Estimates, from a fitted model

Columns: ML-estimated band gap [eV]; ML-estimated bulk modulus B [GPa]
PrZn0.9Ni0.1AsO 1.44 82
V2PdO7 1.45 53
CsCaAlF6 10.71 45.2
FeK(WO4)2 2.50 41.0
K2La1.7Sm0.3Sb2S9 2.05 28.8
Pnma Cr2O0.89Se2.11 0.84 67
Pd0.96Ni0.04O 0.88 183
Cs2Sn3Sb1.98As0.02S10 2.28 20.7